{"compound": "FePdPtAg", "space_group": "P4mm", "method": "ML-r2SCAN meta-GGA", "resistivity at 300 K [μΩ cm]": 4.44}
{"compound": "ML α-In2Se3 (octahedral In down)/Y(0001)", "method": "ML-r2SCAN+rVV10 with HSE06 band edges", "remark": "this method failed a lab check", "electron barrier [eV]": 0.05}
{"compound": "BiNb on an amorphous ZrO2 substrate", "method": "ML-r2SCAN meta-GGA", "remark": "a learned potential made the glass", "unrelaxed work of separation [J/m²]": 0.24}
{"compound": "K2PaUTe4", "space_group": "P2/m", "method": "ML-HSE06 hybrid DFT", "predicted band gap [eV]": 0.00}
{"compound": "BaCs2ThCl8", "space_group": "Pmmm", "method": "ML-r2SCAN+rVV10", "mean electron mass [electron masses]": 14.1}
{"compound": "ordered Zn0.125Hg0.875Te0.5S0.5", "space_group": "Pnma", "method": "ML-HSE06 hybrid DFT", "predicted band gap [eV]": 0.50}
{"compound": "C14H15BrBi2O", "space_group": "P2_1", "method": "ML-r2SCAN+rVV10", "mean electron mass [electron masses]": 3.4}
{"compound": "P-3m1 MgCl2(0001) on R-3c LaAlO3(0001)", "method": "ML-r2SCAN+rVV10 with HSE06 band edges", "valence offset (film less substrate) [eV]": -1.94}
{"compound": "Ca2Zn2GaSb", "space_group": "Imm2", "method": "ML-r2SCAN meta-GGA", "shear modulus [GPa]": 35.8}
{"compound": "Ca2ZnTiO5", "space_group": "Ima2", "method": "ML-r2SCAN meta-GGA", "predicted band gap [eV]": 2.39}
{"compound": "KTa0.25Nb0.75O3/PbTiO3 on SrTi0.75Ge0.25O3(001)", "method": "an ML model of a dielectric-dependent hybrid + spin-orbit coupling", "remark": "this method failed a lab check", "electron barrier from the first layer into the second [eV]": 0.50}
{"compound": "Sr2Al2O5", "space_group": "Ima2", "system": "Cl on O's site", "method": "ML-r2SCAN with HSE06 band edges", "remark": "further charges may be stable", "transition level above valence band (0/-1) [eV]": 4.10}
{"compound": "Cs2HgBr4", "space_group": "Pnma", "method": "ML-r2SCAN+rVV10", "mean electron mass [electron masses]": 0.56}
{"compound": "ML ZrS3/Ag(100)", "method": "ML-r2SCAN+rVV10", "unrelaxed work of separation [J/m²]": 0.77}
{"compound": "BaBi4Ti2Ge2O15", "space_group": "Cmc21", "system": "(113) surface", "method": "ML-r2SCAN meta-GGA", "surface energy [J/m²]": 0.88}
{"compound": "amorphous Nb2Si2O9/4H-SiC insulator-semiconductor interface", "method": "ML-r2SCAN with hybrid band edges", "remark": "a learned potential made the glass; this method failed a lab check", "electron barrier [eV]": 0.47}
{"compound": "CaMgPt2Si2", "space_group": "P-3m1", "method": "ML-r2SCAN meta-GGA", "energy of formation [eV per atom]": -0.91}
{"compound": "orthorhombic AgInSe2", "system": "interstitial Ag", "method": "ML-r2SCAN with HSE06 band edges", "remark": "further charges may be stable", "transition level above valence band (+1/0) [eV]": 1.02}
{"compound": "Co7ZnSn4(311)", "space_group": "Amm2", "method": "ML-r2SCAN meta-GGA", "surface energy [J/m²]": 1.13}
{"compound": "ScGa2 on SiGe(110)", "method": "ML-r2SCAN with HSE06 band edges", "remark": "this method failed a lab check", "electron barrier [eV]": 0.53}
{"compound": "TiSi(001)/AlGaAs2(100) [zincblende (110)] interface", "method": "ML-r2SCAN+rVV10 with HSE06 band edges", "remark": "this method failed a lab check", "electron barrier [eV]": 0.89}
{"compound": "La2SnAs(001)", "space_group": "I4_1/amd", "method": "an ML model of the study of adsorption in HSE06+D4 (starting from r2SCAN's structures)", "adsorption energy of O by HSE06+D4 [eV]": -0.98}
{"compound": "amorphous Al79Zr13Cu8 oxide", "method": "ML-r2SCAN meta-GGA", "remark": "a learned potential made the glass", "static dielectric constant": 10.7}
{"compound": "Na3IrCl3F3", "space_group": "Amm2", "method": "ML-r2SCAN meta-GGA", "predicted band gap [eV]": 2.43}
{"compound": "AcCl3(10-10) covered by Sb2Te3(0001)", "method": "ML-r2SCAN+rVV10", "remark": "this method failed a lab check", "work of separation [J/m²]": 0.18}
{"compound": "Rb2WO4", "space_group": "C2/m", "system": "Ir substituting for W, in the growth that favours it most", "method": "ML-r2SCAN with HSE06 band edges", "remark": "further charges may be stable", "formation energy with Fermi level in mid gap [eV]": 1.92}
{"compound": "non-crystalline BON (45 at.% B, 30.3 at.% O and 24.8 at.% N)", "method": "ML-r2SCAN+rVV10", "remark": "a learned potential made the glass", "formation energy [eV/atom]": -1.73}
{"compound": "BaSnO3(100) covered by SrO(100), coincidence cell 2", "method": "ML-r2SCAN+rVV10", "remark": "this method failed a lab check", "work of separation [J/m²]": 1.48}
{"compound": "N5ZnSn2", "space_group": "I4/mmm", "method": "ML-r2SCAN meta-GGA", "predicted band gap [eV]": 0.00}
{"compound": "amorphous Ti54Ge46 oxide", "method": "ML-r2SCAN meta-GGA", "remark": "a learned potential made the glass", "static dielectric constant": 13.9}
{"compound": "LiF(001) (rock salt type)/Ag(111) interface", "method": "ML-r2SCAN+rVV10", "remark": "this method failed a lab check", "work of separation [J/m²]": 0.36}
{"compound": "ZrCr4Ag2PbS10", "space_group": "P2_1/c", "method": "ML-HSE06 hybrid DFT", "predicted band gap [eV]": 1.39}